Estimates, from a fitted model

For each compound: ML-estimated E_g [electron volts]; ML-estimated bulk modulus [GPa]
KBaSb: 1.22 22.5
Ge2WS5: 1.94 24.1
Mg2YInS5: 2.90 63
CuS3Sb: 1.23 37.5
I-4 InGaAg2O4: 2.19 137
LaErSe3: 1.55 68
SmDyTa2O8: 4.83 170
Rb2Cd3Ge2Se8: 2.21 21.5
Sr2GdInSe5: 2.26 45.5
Na4Mg(GeTe3)2: 1.64 23.3
Rb2LiYCl6: 7.24 21.8
Pb0.15Mg0.85Zn3S4: 3.40 69
Pt3Nb2Se9: 0.77 36.6
Pr2SeS2: 2.45 72
Ba3Sm2O5Br2: 4.50 62
Te0.9Se0.1Cl2: 2.15 13.5
CaGeP2: 1.80 55
CsCd4In5Te11.76S0.24: 1.41 22.1
Zn(GdO3)2: 4.51 130
In7O5Br11: 3.27 23.3
KCuS: 2.06 31.5
CoO2(SN)2: 2.76 23.0
Sb2SrS6: 1.83 34.9
Sn2W0.9Mo0.1O5: 2.55 29.2
CsSnBr2F: 2.72 13.6
Bi0.42Y0.58VO4: 2.67 121
LiRbTe: 3.01 19.0
LiFeI4: 2.65 16.0
CrNi3O8Pb2: 1.41 85
NaGd(PS3)2: 2.87 34.9
Ca2FeSbO6: 2.28 171
P0.2As0.8: 0.36 35.6